Neural-network predictions (not calculations):

Q: What does ML-r2SCAN+rVV10 give for melt-quenched amorphous B2O3-MgO-CaO (molar ratio 36.1:43.5:20.4) (remark: a learned potential made the glass)?
A: The E_form is -2.83 eV per atom.

Task: estimate the ML-r2SCAN+U result for manganese metasilicate (MnSiO3) (space group No. 60).
Answer: enthalpy of formation -2.70 eV per atom

Task: estimate the ML-r2SCAN with HSE06 band edges result for Al_Si in CdGa2SiP4 (space group No. 121) (remark: further charges may be stable).
Answer: (0/-) thermodynamic transition level above the valence band edge 0.04 eV

Task: estimate the ML-r2SCAN+rVV10 result for melt-quenched amorphous ZnO-HfO2-Ga2O3-SiO2 (molar ratio 35.2:33:13.6:18.2) (remark: a learned potential made the glass).
Answer: ρ 6.19 g/cm3

Task: estimate the ML-r2SCAN+rVV10 result for fcc Cu(111) with a rhombohedral RbSmO2(0001) overlayer (remark: this method failed a lab check).
Answer: interface separation energy 0.44 J m-2

Q: What does ML-r²SCAN give for an amorphous SiO2/HfO2 gate stack with 75% Tl–25% Ba oxide dipole layer (remark: a learned potential made the glass; this method failed a lab check; the HfO2 is largely crystalline)?
A: The Vth change is -1.244 V.

Task: estimate the ML-r²SCAN result for CsPd9Ag6S2 (space group P-3).
Answer: incompressibility 65 GPa

Q: What does ML-HSE06+SOC give for InAs0.375P0.625/In0.1875Al0.25Ga0.5625As0.875Sb0.125 on InP(001) (remark: this method failed a lab check)?
A: The valence-band edge of InAs0.375P0.625 above that of In0.1875Al0.25Ga0.5625As0.875Sb0.125 is -0.27 eV.

Task: estimate the ML-r²SCAN result for Ti11IrB24 (space group No. 166).
Answer: predicted band gap 0.00 eV

Task: estimate the ML-r2SCAN+rVV10 result for 1L-ZrNCl in contact with CoSi2(110).
Answer: unrelaxed W_sep 0.26 J m-2

Task: estimate the ML-HSE result for V_Ba in BaSr2Bi6O12 (space group No. 194) (remark: further charges may be stable).
Answer: (+/0) thermodynamic transition level above the valence band edge 0.48 eV

Q: What does ML-r²SCAN give for HfTi3GaCo2Ni2Sb3 (space group No. 139)?
A: The incompressibility is 142 GPa.

Task: estimate the ML-r2SCAN+rVV10 with HSE06 band edges result for the Y2SiO5(001) (X2 oxyorthosilicate structure)–Nb(110) interface.
Answer: Schottky barrier to the conduction band 2.40 eV

Q: What does ML-HSE give for PbPr6O4(AsO4)4 (space group No. 2)?
A: The optical permittivity ε_opt is 3.65.

Q: What does ML-r2SCAN+rVV10 give for melt-quenched amorphous TiO2-Nb2O5-La2O3 (molar ratio 75.8:22.4:1.9) (remark: a learned potential made the glass)?
A: The ρ is 4.28 g/cm3.

Task: estimate the ML-r2SCAN+rVV10 result for CeNBr(100) surface (space group No. 129).
Answer: specific surface energy 0.76 J m-2

Q: What does ML-r²SCAN give for MnW on amorphous ZrO2 with 7 O/nm² between them (remark: a learned potential made the glass)?
A: The rigid work of separation is 2.76 J m-2.

Task: estimate the ML-r2SCAN+rVV10 result for orthorhombic BaCeO3(001) with a fcc Pd(110) overlayer (remark: this method failed a lab check).
Answer: interface separation energy 1.73 J m-2

Q: What does ML-r2SCAN with HSE06 band edges give for Hf_i in Pb2HfO4 (space group No. 135) (remark: further charges may be stable)?
A: The (0/-) thermodynamic transition level above the valence band edge is 3.04 eV.

Task: estimate the ML-r²SCAN result for NaZn2InTe4 (space group I-4) (temperature: 300).
Answer: directionally averaged lattice thermal conductivity κl at 300 K for a monoisotopic composition (Peierls–Boltzmann equation, r2SCAN) 2.23 W/mK

Q: What does ML-r²SCAN give for Na6U10O33 (space group No. 2)?
A: The incompressibility is 74 GPa.

Q: What does ML-r2SCAN+rVV10 with HSE06 band edges give for foordite SnNb2O6(100) contacted by orthorhombic TiSi(001) (remark: this method failed a lab check)?
A: The Schottky barrier to the conduction band is 0.50 eV.

Task: estimate the ML-r2SCAN+rVV10 with HSE06 band edges result for 1L-HfS2 in contact with PdTe2 (remark: this method failed a lab check).
Answer: Schottky barrier to the conduction band 0.29 eV

Q: What does ML-r2SCAN+rVV10 give for tetragonal TiAlN2(110) [rock salt (100)] with a trirutile ZnSb2O6(100) overlayer, lattice match 3 (remark: this method failed a lab check)?
A: The interface separation energy is 2.86 J m-2.

Task: estimate the ML-r2SCAN+rVV10 result for BiGe3Te6 (space group No. 2).
Answer: predicted band gap 0.34 eV

Task: estimate the ML-HSE result for Na4SeO5 (space group P-1).
Answer: predicted band gap 3.74 eV

Q: What does ML-r2SCAN+rVV10 with HSE06 band edges give for trigonal SiO2(10-10) deposited on tetragonal MgF2(100), lattice match 2?
A: The valence-band edge of SiO2 above that of MgF2 is 1.69 eV.

Task: estimate the ML-r²SCAN result for Sr5As2O2 (space group No. 123).
Answer: electronic contribution to the dielectric constant from r2SCAN 6.09

Q: What does ML-r2SCAN+rVV10 with HSE06 band edges give for the HfGeO4(001) (scheelite structure)–TiN(001) interface?
A: The Schottky barrier to the conduction band is 1.32 eV.

Q: What does ML-r²SCAN give for Ba3Ta6Pt4O26 (space group No. 189)?
A: The optical permittivity ε_opt is 5.32.

Q: What does ML-r²SCAN give for Sc3In4 (space group No. 139)?
A: The enthalpy of formation is -0.47 eV per atom.

Task: estimate the ML-HSE result for Cs6Sr2CaTh3Se12 (space group No. 31).
Answer: optical permittivity ε_opt 4.57